Estimated by a model fitted to DFT

{"formula": "zinc-blende SiGe", "case": "nearest-neighbor pair of Zn at a Si site and a Ga_Si substitution, an ordered alloy", "xc": "ML-predicted HSE06", "complex binding energy for total charge -2 [eV]": -0.23}
{"formula": "zinc-blende ZnS", "sg": "F-43m", "case": "1NN complex of Ag at a site normally held by Zn with the Ge-on-Zn substitution", "xc": "estimated HSE06", "binding energy (attraction positive) for Ag_Zn(-1) + Ge_Zn(+2) → Ag_Zn–Ge_Zn(+1) [eV]": 0.96}
{"formula": "diamond-cubic Ge", "sg": "Fd-3m", "case": "Pt on Ge's site next to Sn on Ge's site", "xc": "estimated HSE06", "fixed-charge binding energy for Pt_Ge(-1) + Sn_Ge(0) → Pt_Ge–Sn_Ge(-1) [eV]": 0.1}
{"formula": "alpha-Al2O3", "sg": "R-3c", "case": "Cr at an interstitial site immediately neighbouring a single H interstitial", "xc": "surrogate HSE06", "energy gain upon Cr_i(+1) + H_i(-1) → Cr_i–H_i(0) [eV]": 1.82}
{"formula": "wurtzite GaN", "sg": "P63mc", "case": "Ca_Ga-Sb_Ga pair", "xc": "ML-predicted HSE06", "energy released by the reaction Ca_Ga(-1) + Sb_Ga(+2) → Ca_Ga–Sb_Ga(+1) [eV]": 0.93}
{"formula": "β-Ga2O3", "case": "complex of a Sc_Ga substitution and a H_i interstitial", "xc": "estimated HSE06", "Fermi-level-dependent binding energy at the host's own trapped hole's level [eV]": 0.09}
{"formula": "wurtzite AlN", "case": "Mn on the Al sublattice adjacent to Ga substituting for Al", "xc": "estimated HSE06", "neutral complex dissociation energy [eV]": 0.01}
{"formula": "bulk 2H-MoS2", "case": "interstitial H paired with an extra, interstitial Mn atom", "xc": "estimated HSE06", "fixed-charge binding energy for H_i(-1) + Mn_i(+1) → H_i–Mn_i(0) [eV]": 1.58}
{"formula": "zinc-blende ZnTe", "case": "complex of the V_Te defect and the Ti_Zn substitutional defect at nearest-neighbour separation", "xc": "ML-HSE06", "binding energy (positive if they attract) (Ti_Zn(-1) + v_Te(0) → Ti_Zn–v_Te(-1)) [eV]": 0.6}
{"formula": "4H-SiC", "sg": "P63mc", "case": "Cl-on-Si substitution and Mg on the Si sublattice on neighbouring sites", "xc": "ML-estimated HSE06", "complex binding energy, Cl_Si(+2) + Mg_Si(-1) → Cl_Si–Mg_Si(+1) [eV]": 2.6}
{"formula": "HfZrO4", "sg": "Pc", "case": "Si_Zr substitutional defect and As occupying one Zr site on neighbouring sites, an ordered alloy", "xc": "estimated HSE06", "complex binding energy, As_Zr(-3) + Si_Zr(0) → As_Zr–Si_Zr(-3) [eV]": 0.66}
{"formula": "bixbyite In2O3", "sg": "Ia-3", "case": "In_O-Y_In complex", "xc": "ML-HSE06", "binding energy of the complex formed via In_O(-1) + Y_In(0) → In_O–Y_In(-1) [eV]": -0.02}